SrCd2Si2O7 (Cmcm), In on Si's site by ML-r²SCAN with HSE06 band edges (remark: further charges may be stable) => (−/0) level relative to the valence band maximum 1.61 eV
SrCaP2 (P-62m), point defect C_P by ML-hybrid DFT (HSE06) (remark: further charges may be stable) => (−/0) level relative to the valence band maximum 1.01 eV
KLiZnH4 (P63), point defect Al_Li by ML-DD-RSH-CAM (remark: further charges may be stable) => (−/0) level relative to the valence band maximum 6.27 eV
BaCu2O2 (I41/amd), point defect O_i by ML-hybrid DFT (HSE06) (remark: further charges may be stable) => (−/0) level relative to the valence band maximum 1.15 eV
Ca2CoTaO6 (Fm-3m), point defect Co_Ta by ML-r²SCAN with HSE06 band edges (remark: further charges may be stable) => (−/0) level relative to the valence band maximum 1.33 eV
Cd2TeSe (I-42d), point defect Sb_Se by ML-r²SCAN+rVV10 with HSE06 band edges (remark: further charges may be stable) => (−/0) level relative to the valence band maximum 0.66 eV
La3CuSiS7 (P63), point defect Hf_Si by ML-r²SCAN with HSE06 band edges (remark: further charges may be stable) => (−/0) level relative to the valence band maximum 2.58 eV
BaSe (Fm-3m), point defect K_Ba by ML-r²SCAN+rVV10 with HSE06 band edges (remark: further charges may be stable) => (−/0) level relative to the valence band maximum 0.32 eV
Na3BP2 (P21/c), point defect C_P by ML-r²SCAN with HSE06 band edges (remark: further charges may be stable) => (−/0) level relative to the valence band maximum 0.98 eV
DyBi2O4I (P4/mmm), point defect Mg_Dy by ML-r²SCAN with HSE06 band edges (remark: further charges may be stable; 4f levels left out) => (−/0) level relative to the valence band maximum 0.08 eV
CdSc2Si3O10 (P21/m), point defect Al_Sc by ML-hybrid DFT (HSE06) (remark: further charges may be stable) => (−/0) level relative to the valence band maximum 5.45 eV
NaSr4B3N6 (Im-3m), point defect Zn_Sr by ML-DD-RSH-CAM (remark: further charges may be stable) => (−/0) level relative to the valence band maximum 3.91 eV
BaSiF6 (R-3m), point defect B_Si by ML-r²SCAN with HSE06 band edges (remark: further charges may be stable) => (−/0) level relative to the valence band maximum 2.75 eV
Y2PPdBr6F6 (R-3), point defect Va_Br by ML-DD-RSH-CAM (remark: further charges may be stable) => (−/0) level relative to the valence band maximum 2.84 eV
Mg6Se5S (C2/m), Li on Mg's site by ML-r²SCAN with HSE06 band edges (remark: further charges may be stable) => (−/0) level relative to the valence band maximum 0.16 eV
KNbO2F2 (P21/m), point defect Sr_K by ML-r²SCAN with HSE06 band edges (remark: further charges may be stable) => (−/0) level relative to the valence band maximum 4.45 eV
YF3 (R-3c), point defect Mg_Y by ML-r²SCAN with HSE06 band edges (remark: further charges may be stable) => (−/0) level relative to the valence band maximum 2.99 eV
CaIn2P2 (P63/mmc), C on P's site by ML-hybrid DFT (HSE06) (remark: further charges may be stable) => (−/0) level relative to the valence band maximum 0.00 eV
SiS2 (I-42d), point defect Va_S by ML-hybrid DFT (HSE06) (remark: further charges may be stable) => (−/0) level relative to the valence band maximum 3.37 eV
CdSiSb2 (I-42d), point defect C_Sb by ML-r²SCAN+rVV10 with HSE06 band edges (remark: further charges may be stable) => (−/0) level relative to the valence band maximum 0.00 eV
MgSiO3 (Pbca), Li on Mg's site by ML-hybrid DFT (HSE06) (remark: further charges may be stable) => (−/0) level relative to the valence band maximum 1.05 eV
Tb3CoGaS7 (P63), point defect Ta_Ga by ML-r²SCAN with HSE06 band edges (remark: further charges may be stable; 4f levels left out) => (−/0) level relative to the valence band maximum 2.13 eV
Ag2GaAlS4 (I-4), point defect Cr_Ga by ML-DD-RSH-CAM (remark: further charges may be stable) => (−/0) level relative to the valence band maximum 1.66 eV
SrCd2Ti3O9 (P-1), point defect N_O by ML-hybrid DFT (HSE06) (remark: further charges may be stable) => (−/0) level relative to the valence band maximum 1.54 eV
Sr2GdSbO6 (P21/c), Sr on Gd's site by ML-hybrid DFT (HSE06) (remark: further charges may be stable) => (−/0) level relative to the valence band maximum 0.62 eV
BaSiN3 (P1), point defect Va_Ba by ML-hybrid DFT (HSE06) (remark: further charges may be stable) => (−/0) level relative to the valence band maximum 0.34 eV
ZrO2 (P3221), Bi on O's site by ML-DFT (r2SCAN) (remark: further charges may be stable) => (−/0) level relative to the valence band maximum 3.60 eV
NaPbB5O9 (P21/c), point defect Na_Pb by ML-DD-RSH-CAM (remark: further charges may be stable) => (−/0) level relative to the valence band maximum 2.44 eV
ZnAlAsS (I212121), point defect S_Al by ML-hybrid DFT (HSE06) (remark: further charges may be stable) => (−/0) level relative to the valence band maximum 1.17 eV
wurtzite-stannite Cu2ZnSiSe4, point defect Va_Si by ML-hybrid DFT (HSE06) (remark: further charges may be stable) => (−/0) level relative to the valence band maximum 0.58 eV
YVO2(SeO3)2 (P21/c), point defect Va_O by ML-DD-RSH-CAM (remark: further charges may be stable) => (−/0) level relative to the valence band maximum 3.86 eV
Mg3SeS2 (Immm), point defect F_S by ML-r²SCAN with HSE06 band edges (remark: further charges may be stable) => (−/0) level relative to the valence band maximum 3.21 eV